A fitted model's guesses for known or invented materials

| crystal | symmetry | system | theory | remark | result |
|---|---|---|---|---|---|
| amorphous Co–Fe–Ga–B (37 at.% Co, 19 at.% Fe, 6 at.% Ga and 38 at.% B) | - | - | ML-r2SCAN | a learned potential made the glass | formation energy -0.03 eV per atom |
| WN3Al12 | P4/mmm, no. 123 | - | ML-r2SCAN | - | intraband plasma frequency 4.49 eV |
| HgBaSe2 | Pmn2_1, no. 31 | evaluated at temperature T = 300 K | ML-r2SCAN+rVV10 | - | κ_lat without phonon-isotope scattering 0.57 W/mK |
| Fm-3m CaO(100) covered by P6_3/mmc C(0001) | - | - | ML-r2SCAN+rVV10 with HSE06 band edges | this method failed a lab check | Schottky barrier Φn 4.40 eV |
| Pd(100)/ML InSe contact | - | - | ML-r2SCAN+rVV10 with HSE06 band edges | this method failed a lab check | Schottky barrier Φn 0.65 eV |
| R-3m Y2C(10-14) on P212121 Ag2SiO3(001) | - | - | ML-r2SCAN+rVV10 with HSE06 band edges | this method failed a lab check | Schottky barrier Φn 0.19 eV |
| PmBr3 | P6_3, no. 173 | - | ML-HSE06 | - | optical permittivity ε_opt 4.01 |
| Co(0001) on HfO2(110) (polar orthorhombic hafnia structure) | - | - | ML-r2SCAN+rVV10 with HSE06 band edges | - | Schottky barrier Φn 2.76 eV |